Machine-learning estimates, not calculations

Q: What does estimated r2SCAN+rVV10 give for a tetragonal Y2BiO2 (101)/trigonal Ta2N (10-10) junction?
A: The work of separation is 2.51 J/m².